Rough figures, taken from calculations and perturbed at random

{"compound": "monoclinic HfO2", "system": "one Sr atom in place of a host Hf atom as a nearest neighbour of an interstitial F atom", "method": "approximate HSE06", "remark": "Sr_Hf–F_i(-1) can rearrange into a lower defect; the host may rearrange around Sr_Hf–F_i(-1); Sr_Hf–F_i can rearrange into a lower defect; the host may rearrange around Sr_Hf(0); F_i can rearrange into a lower defect", "reaction energy gain for Sr_Hf(0) + F_i(-1) → Sr_Hf–F_i(-1) [eV]": 2.25}
{"compound": "sapphire (Al2O3)", "system": "nearest-neighbor pair of a vacancy on the Al site and substitutional Ga on the Al sublattice", "method": "approximate HSE06", "remark": "Ga_Al–v_Al(+3) can rearrange into a lower defect; Ga_Al–v_Al can rearrange into a lower defect; v_Al(+2) can rearrange into a lower defect; the host may rearrange around v_Al(+2); v_Al can rearrange into a lower defect", "binding energy associated with Ga_Al(+1) + v_Al(+2) → Ga_Al–v_Al(+3) [eV]": -0.98}